# Neural-network predictions for possibly hypothetical materials (not first-principles results)

formula, space group, system, functional, remark, result
α-In2Se3 monolayer (tetrahedral In down)/Pd(100), -, -, ML-r²SCAN+rVV10, -, unrelaxed work of separation 1.85 J/m²
(10-11)-oriented CuNiNb surface, "P6/mmm, #191", -, ML-r²SCAN, -, surface energy 2.35 J/m²
Ge0.75Si0.25/ZnSe (substrate: ZnSe0.5Te0.5(110)), -, -, ML-HSE06 with spin–orbit coupling, this method failed a lab check, hole barrier from the first layer into the second 1.38 eV
NbAs(001) on cubic ZnS(110), -, -, ML-r²SCAN+rVV10, this method failed a lab check, work of separation 2.30 J/m²
HfY12La9S25, "I41/amd, #141", -, ML-r²SCAN, -, bulk modulus 82 GPa
(01-15)-oriented SnNb5YLa2N5 surface, "R3m, #160", -, ML-r²SCAN+rVV10, -, work function 3.18 eV
AlAs/GaP (substrate: GaAs(110)), -, -, ML-HSE06 with spin–orbit coupling, this method failed a lab check, hole barrier from the first layer into the second -0.23 eV
Ni3Se2(10-11) on AlAs(110), -, -, ML-r²SCAN+rVV10, this method failed a lab check, work of separation 0.78 J/m²
CaF2, Fm-3m, (210) surface, ML-r²SCAN+rVV10, -, ionization potential 8.09 eV
W2Al3Ge, P1, -, ML-r²SCAN, -, energy of formation -0.09 eV per atom
amorphous 75B2O3-25Al2O3 (mol%), -, -, ML-r²SCAN+rVV10, a learned potential made the glass, density 2.08 g/cm³
TcCaO3, "Pnma, #62", -, ML-r²SCAN+U, -, shear modulus 91 GPa